Estimates from a network trained on simulations for materials that may not exist:

As1 Cr1 F1 Zn1 (space group P4_2/nmc, tetragonal)
functional: ML-r²SCAN+rVV10
lowest energy among non-FM spin configurations, referenced to FM: -16 meV per magnetic atom

Ag7 Bi1 F12 (space group R-3, rhombohedral)
functional: ML-r2SCAN meta-GGA
crystal density: 6.28 g/cc

Cr4 Cu1 Ta5 (space group P4/mmm, tetragonal)
functional: ML-r2SCAN meta-GGA
r.m.s. Fermi speed: 3.62 ×10⁵ m/s

Ag3 Au4 Ba2 In1 (space group P-4m2, tetragonal)
functional: ML-r2SCAN meta-GGA
interband contribution to ε_2 at 0.5 eV: 65

Ba5 F1 O12 Sb3 (space group P6_3/m, hexagonal), temp. 300 K
functional: ML-r2SCAN meta-GGA
isochoric volumetric heat capacity: 1.86 MJ/(m³ K)

Bi1 Cu1 Dy1 (space group P-62m, hexagonal)
functional: ML-r2SCAN meta-GGA
elastic tensor component C13: 55 GPa

N1 Nb1 Ni4 (space group P6/mmm, hexagonal)
functional: ML-r2SCAN meta-GGA
elastic tensor component C11: 378 GPa

TlCsAs2Se6 (space group P21/c)
functional: ML-r²SCAN shifted to the HSE06 gap with spin–orbit coupling
ideal solar cell efficiency η (thickness L = 0.5 μm, direct absorption): 22.5 %

Cu2 Na2 S1 Te3 (space group C2, monoclinic)
functional: ML-r²SCAN+rVV10
Poisson's ratio: 0.361

Ac4 Ga2 In3 Ir4 Li1 Zn6 (space group P-62m, hexagonal)
functional: ML-r2SCAN meta-GGA
interband contribution to ε_2 at 1 eV: 40.3

Ag1 Cu1 N2 Sm2 Ta2 (space group P4/nmm, tetragonal)
functional: ML-r2SCAN meta-GGA
width of the energy range where the principal components of Re ε differ in sign: 0.000 eV

F8 O1 Sn2 (space group P-1, triclinic)
functional: ML-r²SCAN shifted to the HSE06 gap
optical anisotropy Δn in the long-wavelength limit: 0.073